Estimated by a model fitted to DFT

With ML-predicted r²SCAN+rVV10, we obtain for Pm-3m LaMg(110) on P42/mnm CrO2(101) an ideal work of separation of 3.73 J/m².
With ML-predicted r²SCAN+rVV10, we obtain for Fdd2 Ag2O3(010) on R-3m MgAl2Se4(0001) an ideal work of separation of 0.61 J/m².
With ML-predicted r²SCAN+rVV10, we obtain for Sr3As4 (110) on top of AgIn5Se8 (001) an ideal work of separation of 0.73 J/m².
Calculations on NiSb2 (010) on top of Pt3Si (110) with ML-predicted r²SCAN+rVV10 yield an ideal work of separation of 1.99 J/m².